Calculated results with some random noise added

At the approximate HSE06 level, Ga on Si's site next to O on C's site in 4H-SiC shows a ε(0/-1) measured down from the conduction band edge of -0.09 eV.
According to approximate HSE06, Y in place of one Al atom beside substitutional Hf on the Al sublattice in wurtzite AlN (P63mc) has a +1/0 level below the conduction band minimum of 1.47 eV.